{"compound": "Be2Cs2Si2O7", "space_group": "Pnn2, no. 34", "method": "ML-r²SCAN", "static dielectric constant": 6.7}
{"compound": "In2Si2BiAs3", "space_group": "C2, no. 5", "method": "ML-r²SCAN", "mean lattice thermal conductivity with one isotope of each element at 300 K by the Boltzmann equation in r2SCAN [W/(m K)]": 6.5}
{"compound": "InClF2", "space_group": "Cmcm, no. 63", "method": "ML-r²SCAN", "electronic permittivity by r2SCAN": 2.76}
{"compound": "amorphous Ta52Ga41La7 oxide", "method": "ML-r²SCAN", "remark": "a learned potential made the glass", "static dielectric constant": 14.8}
{"compound": "BiGa3O6", "space_group": "Pnma", "method": "ML-r²SCAN", "mean linear thermal expansion at 300 K [ppm/K]": 7.5}
{"compound": "ordered Hg0.5Cd0.5", "space_group": "P63/mmc, no. 194", "method": "ML-r2SCAN+rVV10", "estimated band gap [eV]": 0.00}
{"compound": "MoTaZn2O6", "space_group": "P21/m, no. 11", "method": "ML-r2SCAN+U", "estimated band gap [eV]": 2.33}
{"compound": "In9Ni2K", "space_group": "P6/mmm, no. 191", "method": "ML-r²SCAN", "estimated band gap [eV]": 0.00}